1. C₇H₇HfO₂ (P2₁): ML-r2SCAN+rVV10 effective hole mass 6.9 m_e